Estimated by a model fitted to DFT

ML-predicted r²SCAN+rVV10 gives K(110)/Pd-terminated PdCoO2(0001) (remark: this method has passed no lab check, and failed one on pairs that react) a work of separation (WoS) of 1.43 J/m^2.
ML-predicted r²SCAN+rVV10 gives I4/mmm WSi2(001) on P4/nmm Ba2OTe(001) (remark: this method failed a lab check: work of separation) a work of interfacial separation of 0.68 J/m^2.
ML-predicted r²SCAN+rVV10 predicts that face-centered cubic Al(111) on top of B2 SmRh(100) has a work of interfacial separation of 4.07 J/m^2.
ML-predicted r²SCAN+rVV10 gives Ca(001)/BaWO4(101) (remark: this method failed a lab check: a work of adhesion's change between two substrates) a work of separation (WoS) of 0.8 J/m^2.
ML-predicted r²SCAN+rVV10 predicts that R-3m BaGeF6(01-12) on Fm-3m BaTe(100) has a work of interfacial separation of 0.47 J/m^2.
ML-predicted r²SCAN+rVV10 gives C2/m Ni3Sn4(001) on Imma Ca3GeO(121) (remark: this method failed a lab check: work of separation) a work of interfacial separation of 1.32 J/m^2.
ML-predicted r²SCAN+rVV10 gives AlB2-type ThNi2(10-10) on top of hexagonal LaZn5(0001) a work of interfacial separation of 3.71 J/m^2.
ML-predicted r²SCAN+rVV10 gives face-centered cubic Au(110) on top of zinc-blende BN(110) (remark: this method failed a lab check: work of separation) a work of interfacial separation of 0.8 J/m^2.